Estimates for ideal, clean interfaces

compound	method	remark	ideal work of separation [J m-2]
cubic LiZn(111) on rhombohedral CaCN$_2$(01-12)	surrogate r2SCAN+rVV10	this method failed a lab check: work of separation	0.8
C2/m TiO(201) on P-6m2 NbN(10-12)	surrogate r2SCAN+rVV10	-	3.2